Output of a DFT surrogate for real and hypothetical materials (not calculations)

* Cs2USe3 (C2/m): ML-r2SCAN+rVV10 electron mass (along c) 6 m_e
* Ba4Pr2Ta2Ti3O18 (P6_3/m): ML-r²SCAN electron mass (along c) 3 m_e
* Fr21ZnTePb8O34 (P2_1/c): ML-r²SCAN electron mass (along c) 2.0 m_e
* rubidium calcium bromide (Cmcm): ML-r2SCAN+rVV10 electron mass (along c) 0.6 m_e
* Y2Mo3O12 (Pbcn): ML-r²SCAN electron mass (along c) 2.1 m_e
* Sr2CaCdS2OF2 (P2/c): ML-r²SCAN electron mass (along c) 0.5 m_e
* Fr2RuCl4 (I4/mmm): ML-r2SCAN+rVV10 electron mass (along c) 10 m_e
* Cs3RbK4Cl8 (R-3m): ML-r2SCAN+rVV10 electron mass (along c) 0.4 m_e
* C10H22Cl4As2Pd (P2_1/c): ML-r2SCAN+rVV10 electron mass (along c) 4 m_e
* Na3PO4 (R3c): ML-r²SCAN electron mass (along c) 0.5 m_e
* Cs4US5 (I4/m): ML-r2SCAN+rVV10 electron mass (along c) 16 m_e
* Sr3Ta2VO9 (P-3m1): ML-r2SCAN+U electron mass (along c) 1.2 m_e